Q: What does ML-r²SCAN+U give for Ba3VCo3AgF16 in C2/m?
A: The effective mass of holes is 31.6 m_0.

Q: What does ML-r²SCAN with HSE06 band edges give for Au vacancy in LuAu2ScS4 in Pmc21 (remark: further charges may be stable)?
A: The (−1/0) level relative to the valence band maximum is 0.09 eV.

Q: What does ML-r²SCAN+rVV10 give for amorphous Pt54Pb46 oxide (remark: a learned potential made the glass)?
A: The energy of formation ΔEf is -1.10 eV/atom.

Q: What does ML-r²SCAN+rVV10 give for cubic ScS(100) on top of tetragonal CuBSe₂(110) (remark: this method failed a lab check)?
A: The ideal work of separation (W_sep) is 0.69 J/m².

Q: What does ML-r2SCAN give for Nb8P3C3N2 in P-4m2?
A: The formation enthalpy is -0.91 eV/atom.

Task: estimate the ML-r2SCAN result for ReIr₂Te₄ in Fd-3m.
Answer: plasma energy 1.79 eV

Q: What does ML-r²SCAN+rVV10 give for Va_{Al}⁰ in Li₂AlSe₃ in Cc (Al-rich conditions)?
A: The defect formation energy is 4.47 eV.

Q: What does ML-HSE06 give for Hg_{Ca} in CaCuAs in P6₃/mmc (remark: further charges may be stable)?
A: The (−1/0) level relative to the valence band maximum is 0.15 eV.

Q: What does ML-r²SCAN+rVV10 give for Al₀.₅₃Mg₀.₃₁La₀.₁₆O₁.₂₀₉N₀.₀₉₁ glass (remark: a learned potential made the glass)?
A: The density is 3.77 g/cm^3.

Task: estimate the ML-r2SCAN result for amorphous Si79Al21 oxynitride with 20% N (remark: a learned potential made the glass).
Answer: estimated Eg (with band tails) 4.04 eV

Q: What does ML-r²SCAN+rVV10 give for single-layer ZrSe₃ contacted by Au(111)?
A: The energy per unit area to separate the interface into unrelaxed slabs is 0.87 J/m².

Task: estimate the ML-r2SCAN result for Mn in Cu at 400 K.
Answer: grain-boundary segregation free energy ΔG_seg -0.25 eV

Task: estimate the ML-r2SCAN result for Mg14ZnNi in Amm2.
Answer: plasma energy 5.46 eV

Q: What does ML-r2SCAN give for a Rh₁₀In₇(010) slab in C2/m?
A: The WF is 4.52 eV.

Q: What does ML-r2SCAN give for B₈₃Hf₁₇ glass (remark: a learned potential made the glass; the modulus is about 15% above a fully relaxed glass's)?
A: The elastic modulus is 242 GPa.

Task: estimate the ML-r²SCAN+rVV10 result for Sr₂CaAl₂As₄ in C2/m.
Answer: effective mass of holes 0.55 m_0